At the ML-r²SCAN+rVV10 level, NaP₈PrS₁₃Se (space group P4/mmm, tetragonal) shows a compression modulus of 20.0 GPa. At the ML-r²SCAN+rVV10 level, Sb(011̄2)/1L-SnS shows an unrelaxed separation energy per unit area of 0.43 J m⁻². At the ML-r²SCAN+rVV10 with HSE06 band edges level, a Pnnm NiSb₂(010)/Cm ScAl₃N₄(010) [wurtzite (11-20)] Schottky contact (remark: this method failed a lab check) shows a Φ_Bn of 2.47 eV. At the ML-HSE06 + SOC level, the Zn₀.₂₅Mg₀.₇₅S₀.₄₃₇₅Te₀.₅₆₂₅/ZnTe interface, pseudomorphic on CdTe(001) (remark: this method failed a lab check) shows a valence band offset (Zn₀.₂₅Mg₀.₇₅S₀.₄₃₇₅Te₀.₅₆₂₅ relative to ZnTe) of -0.69 eV.